Rough figures, taken from calculations and perturbed at random.

Approximate HSE06 + SOC puts the E_seg relative to the bulk for substitutional As on Si site 1 (2 Ge and 2 Si neighbors) in layer 1 of the a-Ti₀.₃₃(Si,Ge)0.67/Si₀.₅Ge₀.₅ interface (sample 2) at about -1.0 eV.
The approximate r²SCAN (VASP, relaxed, k points: 4) E_seg relative to the bulk for an amorphous Ti₀.₆₂(Si,Ge)0.38 contact on Si₀.₅Ge₀.₅ (sample 4) with P next to 4 Ti, 2 Ge and 1 Si atoms at void site 1 of the film is -1.08 eV.
The value we adopt for the approximate r²SCAN (VASP, relaxed) E_seg relative to the bulk of interstitial Ga in the amorphous film of an a-Ti₀.₅₀Si₀.₅₀/Si contact (site 2, 2 Ti and 5 Si neighbors, sample 25) is -0.8 eV.
[approximate r²SCAN (VASP, relaxed)] The E_seg relative to the bulk for substitutional B on Si site 1 (2 Ge and 2 Si neighbors) in layer 1 of the a-Ti₀.₅₀(Si,Ge)0.50/Si₀.₅Ge₀.₅ interface (sample 13) is -0.3 eV.
The entry for substitutional Ga on Si site 1 (1 Ge and 3 Si neighbors) in layer 1 of the a-Ti₀.₃₃(Si,Ge)0.67/Si₀.₅Ge₀.₅ interface (sample 3) records the approximate r²SCAN (VASP, relaxed, k points: 4) E_seg relative to the bulk as about 0.0 eV.
Property: E_seg relative to the bulk; system: a-Ti₀.₅₀Si₀.₅₀/Si (contact sample 23, dopant: Al_Si, plane 2, site 1, NN: 4 Si); approximate HSE06 + SOC value: -0.9 eV.
The approximate HSE06 (Ansatz, unrelaxed, spin orbit: False) value of the E_seg relative to the bulk for substitutional B on Si site 2 (3 Hf and 3 Si neighbors) in layer 1 of the a-Hf₀.₅₀Si₀.₅₀/Si interface (sample 3) is about -1.40 eV.
Within the approximate HSE06 + SOC approximation, the E_seg relative to the bulk for B in a void of the film (site 2, with 1 Ti as neighbours) at a contact of amorphous Ti0.33(Si,Ge)0.67 on Si0.5Ge0.5, sample 4 takes the value -0.11 eV.
